# Estimates from a network trained on simulations for materials that may not exist (not first-principles results)

With ML-DFT-HSE06, we obtain for ScAgFr2Br6 (Fm-3m, #225) a predicted least direct gap with spin-orbit coupling of 4.1 eV.

Calculations on HfOS (P21/m) with ML-DFT-HSE06 yield a predicted least direct gap with spin-orbit coupling of 3.6 eV.

With ML-DFT-r2SCAN, we obtain for half-Heusler BiRhTi a predicted least direct gap with spin-orbit coupling of 1.3 eV.

With ML-DFT-HSE06, we obtain for OsK2O2Br4 (I4/mmm, #139) a predicted least direct gap with spin-orbit coupling of 2.9 eV.

Calculations on Li2Ga3VO8 (R-3m) with ML-DFT-r2SCAN yield a predicted least direct gap with spin-orbit coupling of 2.3 eV.

With ML-DFT-r2SCAN, we obtain for Ag3PtTa3O8 (C2/m) a predicted least direct gap with spin-orbit coupling of 1.2 eV.

Calculations on Mg2GeS4 (I-42m, #121) with ML-DFT-HSE06 yield a predicted least direct gap with spin-orbit coupling of 4.2 eV.

Calculations on YCs3As2 (Ibam, #72) with ML-DFT-HSE06 yield a predicted least direct gap with spin-orbit coupling of 1.4 eV.

Calculations on Li2SeBr6 (P-31m) with ML-r2SCAN+rVV10 yield a predicted least direct gap with spin-orbit coupling of 2.3 eV.

Calculations on IrGaYO6 (P-31c, #163) with ML-DFT-HSE06 yield a predicted least direct gap with spin-orbit coupling of 1.7 eV.

With ML-DFT-HSE06, we obtain for PbLi2GeSe2O2 (C2, #5) a predicted least direct gap with spin-orbit coupling of 2.7 eV.

With ML-DFT-HSE06, we obtain for In5Sb3Te3Se2 (P4_2nm, #102) a predicted least direct gap with spin-orbit coupling of 0.9 eV.

With ML-DFT-HSE06, we obtain for EuGe2I6 (C2/m, #12) a predicted least direct gap with spin-orbit coupling of 2.0 eV.

Calculations on Re3Hf3K2CsN12 (P-1, #2) with ML-DFT-HSE06 yield a predicted least direct gap with spin-orbit coupling of 2.7 eV.

Calculations on MgHgTe2 (P2/m) with ML-DFT-HSE06 yield a predicted least direct gap with spin-orbit coupling of 1.1 eV.

Calculations on LiSbSiSe5 (C2/c, #15) with ML-DFT-HSE06 yield a predicted least direct gap with spin-orbit coupling of 0.9 eV.

With ML-DFT-r2SCAN, we obtain for Bi3GaO6 (P21/c) a predicted least direct gap with spin-orbit coupling of 2.4 eV.

With ML-DFT-HSE06, we obtain for ordered K0.5Na0.5ZrCuF7 (Cmcm, #63) a predicted least direct gap with spin-orbit coupling of 5.0 eV.

Calculations on Al3SmBa2O8 (Pn-3m, #224) with ML-DFT-r2SCAN (remark: 4f levels left out) yield a predicted least direct gap with spin-orbit coupling of 4.4 eV.

Calculations on ordered K0.75Rb0.25TaBr1.5Cl4.5 (C2/c, #15) with ML-r2SCAN+rVV10 yield a predicted least direct gap with spin-orbit coupling of 2.6 eV.

Calculations on Rb2PtC4N4Cl2 (C2/c, #15) with ML-DFT-r2SCAN yield a predicted least direct gap with spin-orbit coupling of 3.0 eV.

Calculations on Ca2HfSnS6 (Fm-3m) with ML-DFT-HSE06 yield a predicted least direct gap with spin-orbit coupling of 1.1 eV.

Calculations on Na5AtCl4 (R-3m) with ML-DFT-HSE06 yield a predicted least direct gap with spin-orbit coupling of 2.9 eV.

Calculations on VLaN3 (P2_1/c, #14) with ML-DFT-r2SCAN yield a predicted least direct gap with spin-orbit coupling of 1.1 eV.

With ML-DFT-HSE06, we obtain for Na7TlSn2Br11Cl (R3) a predicted least direct gap with spin-orbit coupling of 3.3 eV.

Calculations on Sn3Ca4O10 (I4/mmm, #139) with ML-DFT-r2SCAN yield a predicted least direct gap with spin-orbit coupling of 3.4 eV.

Calculations on VBiTeO6 (P-42_1m, #113) with ML-DFT-r2SCAN yield a predicted least direct gap with spin-orbit coupling of 2.7 eV.

Calculations on BaZr2Ti2Hg3O12 (Cc) with ML-DFT-HSE06 yield a predicted least direct gap with spin-orbit coupling of 3.3 eV.

With ML-r2SCAN+rVV10, we obtain for CuFrS (Cmcm, #63) a predicted least direct gap with spin-orbit coupling of 1.5 eV.

Calculations on PbCs2GeCl6 (Fm-3m, #225) with ML-r2SCAN+rVV10 yield a predicted least direct gap with spin-orbit coupling of 0.8 eV.

Calculations on AgCO3 (C2/m, #12) with ML-DFT-HSE06 yield a predicted least direct gap with spin-orbit coupling of 1.6 eV.

Calculations on SrICl (C2/m, #12) with ML-DFT-HSE06 yield a predicted least direct gap with spin-orbit coupling of 5.1 eV.